1. Ba5Ac5Ni4 (space group Cmmm): ML-r²SCAN Drude plasma frequency 1.88 eV